Estimates from a network trained on simulations for materials that may not exist:

Bi2LiO5 (space group Pbca)
functional: ML-r²SCAN shifted to the HSE06 gap
optical constant n at 589 nm: 2.61

F14LiP2RuS (space group P-1)
functional: ML-r²SCAN+rVV10 shifted to the HSE06 gap
optical constant n at 589 nm: 1.51

B4F2O6Sr (space group P-1)
functional: ML-r²SCAN shifted to the HSE06 gap
optical constant n at 589 nm: 1.50

Cl6Na3Sc (space group R3)
functional: ML-r²SCAN+rVV10 shifted to the HSE06 gap
optical constant n at 589 nm: 1.69

Mn2Sb3O5I3 (space group Pc)
functional: ML-r²SCAN+U shifted to the HSE06 gap
optical constant n at 589 nm: 2.35

F6GaNaRa (space group P312)
functional: ML-r²SCAN shifted to the HSE06 gap
optical constant n at 589 nm: 1.42

Sr3Th2CrGaSi3N11 (space group P3)
functional: ML-r²SCAN shifted to the HSE06 gap
optical constant n at 589 nm: 2.48

Cd(NH3)F2·H2O (space group Cm)
functional: ML-r²SCAN shifted to the HSE06 gap
optical constant n at 589 nm: 1.56

Cl4H2K2Th (space group C2/m)
functional: ML-r²SCAN+rVV10 shifted to the HSE06 gap
optical constant n at 589 nm: 1.76

Be8CsSb5Sc2Te8 (space group P-4m2)
functional: ML-r²SCAN shifted to the HSE06 gap
optical constant n at 589 nm: 3.57

Nd2Te5U (space group Pnma)
functional: ML-r²SCAN+rVV10 shifted to the HSE06 gap
optical constant n at 589 nm: 3.77

GeNd2S5 (space group Pbam)
functional: ML-r²SCAN shifted to the HSE06 gap
optical constant n at 589 nm: 3.13

Cs3O21P7Sr2 (space group P-1)
functional: ML-r²SCAN shifted to the HSE06 gap
optical constant n at 589 nm: 1.59

KNa7Sr2O7 (space group P21/c)
functional: ML-r²SCAN shifted to the HSE06 gap
optical constant n at 589 nm: 1.74

Li4CrMo2NiO12 (space group P1)
functional: ML-r²SCAN+U shifted to the HSE06 gap
optical constant n at 589 nm: 2.13

C10H4Br4N2O2 (space group C2/c)
functional: ML-r²SCAN+rVV10 shifted to the HSE06 gap
optical constant n at 589 nm: 1.96

Ag2F4Mg (space group Cmmm)
functional: ML-r²SCAN shifted to the HSE06 gap
optical constant n at 589 nm: 1.61

Ag2Cr3NbS8 (space group P2/m)
functional: ML-r²SCAN shifted to the HSE06 gap
optical constant n at 589 nm: 3.31

CdCl14Cs6Hg3 (space group P2)
functional: ML-r²SCAN+rVV10 shifted to the HSE06 gap
optical constant n at 589 nm: 1.84

AlMgS4Ti (space group Imma)
functional: ML-r²SCAN shifted to the HSE06 gap
optical constant n at 589 nm: 2.56

Cs3K3Ba4Ta2O12 (space group Cm)
functional: ML-r²SCAN+rVV10 shifted to the HSE06 gap
optical constant n at 589 nm: 1.87

In2Se5Si (space group P2_1/c)
functional: ML-r²SCAN+rVV10 shifted to the HSE06 gap
optical constant n at 589 nm: 2.89

I8KNbPb2 (space group P2/m)
functional: ML-r²SCAN+rVV10 shifted to the HSE06 gap
optical constant n at 589 nm: 2.54

S4TaTl3 (space group I-43m)
functional: ML-r²SCAN+rVV10 shifted to the HSE06 gap
optical constant n at 589 nm: 2.79